Estimated by a model fitted to DFT

We ran surrogate HSE06 on the nearest-neighbour configuration of the Sr-on-In substitution and one Al atom in place of a host In atom in bixbyite In2O3 (space group Ia-3) and found that its neutral binding energy is 0.59 eV.
We ran ML-predicted HSE06 on the 1NN complex of B at a site normally held by Si with a single Sn atom replacing Si in β-Si3N4 and found that its binding energy (positive if they attract) (B_Si(0) + Sn_Si(0) → B_Si–Sn_Si(0)) is 0.32 eV.
When a vacancy of Si next to interstitial Ni in diamond cubic Si (space group Fd-3m) is calculated with ML-estimated HSE06, the complex binding energy, v_Si(+1) + Ni_i(0) → v_Si–Ni_i(+1) is 1.3 eV.
When Ba substituting for Zn immediately neighbouring a single Sn atom replacing Zn in wurtzite ZnO (space group P63mc) is calculated with ML-HSE06, the pair binding energy (Ba_Zn(0) + Sn_Zn(+1) → Ba_Zn–Sn_Zn(+1)) is -0.04 eV.
When cadmium substituting for gallium paired with an iron interstitial in zinc-blende GaAs is calculated with ML-estimated HSE06, the reaction energy gain for Cd_Ga(-1) + Fe_i(0) → Cd_Ga–Fe_i(-1) is 0.13 eV.
When one Zn atom in place of a host Ga atom and Sb occupying one Ga site side by side in wurtzite GaN is calculated with ML-estimated HSE06, the binding energy (Fermi level at the conduction band's bottom) is 0.94 eV.
We ran ML-predicted HSE06 on the Sn_Ga substitutional defect with Ag at a site normally held by In as its nearest neighbour in InGaZnO4 (space group P2/m) (an ordered alloy) and found that its equilibrium binding energy at mid-gap is 0.68 eV.
When a complex of a Ga_Si substitution and a Sr atom occupying a Si site in α-quartz SiO2 is calculated with ML-estimated HSE06, the stabilization energy of the pair in Ga_Si(0) + Sr_Si(+2) → Ga_Si–Sr_Si(+2) is 1.42 eV.
We ran surrogate HSE06 on Ba replacing a Ga atom next to a S_O substitution in β-Ga2O3 and found that its pair binding energy (Ba_Ga(-1) + S_O(+4) → Ba_Ga–S_O(+3)) is 2.58 eV.
We ran surrogate HSE06 on one Mg atom in place of a host Mo atom as a nearest neighbour of the Be interstitial in bulk 2H-MoS2 and found that its binding energy of the -1 complex is 2.55 eV.
We ran ML-predicted HSE06 on substitutional Be on the Zr sublattice paired with Hf replacing a Si atom in zircon (ZrSiO4) and found that its binding energy for Be_Zr(-1) + Hf_Si(0) → Be_Zr–Hf_Si(-1) is 0.82 eV.
We ran surrogate HSE06 on Mg at a site normally held by B adjacent to the Cl_N substitutional defect in cubic BN and found that its complex binding energy for total charge -1 is 1.01 eV.
We ran ML-estimated HSE06 on a S_C substitution next to an oxygen atom at an interstitial site in diamond (C) and found that its binding energy (positive if they attract) (S_C(+2) + O_i(0) → S_C–O_i(+2)) is 0.27 eV.
We ran ML-predicted HSE06 on the nearest-neighbour configuration of the O-on-C substitution and the Ga_Si substitutional defect in 3C-SiC (space group F-43m) and found that its reaction energy gain for Ga_Si(-1) + O_C(+2) → Ga_Si–O_C(+1) is 1.81 eV.
When a single N atom replacing Te as a nearest neighbour of a single Cd vacancy in zinc-blende CdTe is calculated with ML-predicted HSE06, the binding energy (positive if they attract) (Fermi level at mid-gap) is -0.33 eV.
When a complex of substitutional Mo on the Al sublattice and a Fe atom at an interstitial site in wurtzite AlN is calculated with surrogate HSE06, the reaction energy gain for Mo_Al(+2) + Fe_i(+1) → Mo_Al–Fe_i(+3) is -0.81 eV.
When N on O's site next to interstitial O in Hf0.5Zr0.5O2 in hafnia's polar orthorhombic form, with Hf and Zr in alternate (001) planes is calculated with ML-HSE06, the binding energy (positive if they attract) (N_O(+3) + O_i(0) → N_O–O_i(+3)) is 2.44 eV.
When the nearest-neighbour configuration of one Li atom in an interstitial position and Al occupying one In site in zinc-blende InP is calculated with surrogate HSE06, the binding energy (positive if they attract) (Al_In(0) + Li_i(+1) → Al_In–Li_i(+1)) is -0.06 eV.
We ran ML-estimated HSE06 on Zn in place of one Ge atom next to Zn substituting for Ge in diamond-cubic Ge (space group Fd-3m) and found that its neutral binding energy is -0.11 eV.
When a nearest-neighbor pair of hafnium on the lanthanum site and substitutional iron on the lanthanum sublattice in hexagonal La2O3 (space group P-3m1) is calculated with ML-estimated HSE06, the fixed-charge binding energy (q = 0) is 0.4 eV.
When boron substituting for hafnium next to a calcium atom occupying a hafnium site in monoclinic HfO2 is calculated with estimated HSE06, the binding energy evaluated at mid-gap is 0.22 eV.
We ran ML-estimated HSE06 on one La atom in place of a host Al atom paired with the K_i defect at nearest-neighbour distance in α-Al2O3 and found that its E_B (neutral) is 0.44 eV.
When a complex of a N_O substitution and a Te_O substitution in monoclinic ZrO2 is calculated with ML-HSE06, the binding energy of the +7 complex is 0.18 eV.
When S substituting for O beside a Hf_Mg substitution in MgO (space group Fm-3m) is calculated with estimated HSE06, the pair binding energy for a Fermi level at the valence band's top is -1.24 eV.